Properties predicted by machine learning for possibly hypothetical materials (not calculations)

crystal; space group; system; method; remark; result
AuI (001)/MgAl₂O₄ (111) interface; -; -; ML-r2SCAN+rVV10 with HSE06 band edges; -; valence band offset of AuI with respect to MgAl₂O₄ 0.94 eV
rhombohedral Co₄Ni₃; R3̄m; -; ML-r2SCAN+rVV10; -; plasma energy ħω_p 6.94 eV
orthorhombic DyNbB₄; Pbam; -; ML-DFT (r2SCAN); -; G 193 GPa
junction between GaSb₀.₉₃₇₅As₀.₀₆₂₅ and Ga₀.₃₇₅In₀.₆₂₅P, pseudomorphic on Al₀.₃₇₅Ga₀.₆₂₅As(001); -; -; ML-HSE06 with spin–orbit coupling; this method failed a lab check; valence band offset of GaAs₀.₀₆₂₅Sb₀.₉₃₇₅ with respect to In₀.₆₂₅Ga₀.₃₇₅P 1.47 eV
hexagonal RuTa₃S₆; P6₃22; (112̄2) slab; ML-DFT (r2SCAN); -; γ_surf 1.21 J/m²
orthorhombic SrAu₂Al₅; Immm; -; ML-r2SCAN+rVV10; -; E_form -0.51 eV atom⁻¹
ZnSe2; Pa-3; -; ML-DFT (r2SCAN); without LO-TO splitting; highest phonon wavenumber at q = 0 (without LO–TO splitting) 266 cm⁻¹
orthorhombic bismuth tungstate; P2₁2₁2₁; -; ML-DFT (r2SCAN); -; electronic dielectric constant 5.60
SrSiO3; P-1; (001) surface, from the bulk band edges; ML-DFT (r2SCAN); -; IP 6.03 eV
a-Ta₁₂.₃Si₁₀.₆Y₇.₈Ti₄.₆O₄₈.₆N₁₆.₂; -; -; ML-hybrid DFT (HSE06); a learned potential made the glass; predicted E_g (with band tails) 3.51 eV
Li2TaMn2W3O11; P63mc; -; ML-r2SCAN+U; -; E_form -2.28 eV atom⁻¹
amorphous As58Sb24Se18; -; -; ML-r2SCAN with HSE06's shift; "a learned potential made the glass; this method failed a lab check"; predicted E_Tauc 0.60 eV